Learned estimates of DFT results.

CsRbSn2P2 in P21/m, Ru on P's site, in the growth that favours it most
functional: ML-r2SCAN with HSE06 band edges
remark: further charges may be stable
formation energy with the Fermi level at midgap: 2.59 eV

Ni2PtS6 in C2/m
functional: ML-HSE06 hybrid DFT
estimated electronic band gap: 0.53 eV